{"compound": "MnCo10Nb3", "space_group": "Fm-3m", "method": "ML-r2SCAN", "shear modulus of elasticity [GPa]": 90}